Estimated by a model fitted to DFT

surrogate r²SCAN predicts that migration of the Ag interstitial in tetragonal zirconium oxide (q = +2) has a migration barrier of 1.87 eV.

ML-r²SCAN predicts that migration of the In interstitial in 3C-carborundum (q = +1) has a migration barrier of 2.14 eV.